Estimates from a network trained on simulations for materials that may not exist:

ML-HSE predicts that Au4Si4C7 (R-3m) has an estimated band-gap energy of 0.5 eV.

ML-G0W0 with spin-orbit coupling predicts that AgSbTeSe (P3m1) has an estimated band-gap energy of 0.6 eV.

ML-HSE predicts that V3As4P2S7O14 (P21/c) has an estimated band-gap energy of 2.2 eV.

ML-HSE predicts that InAgNiZr (F-43m) has an estimated band-gap energy of 0.0 eV.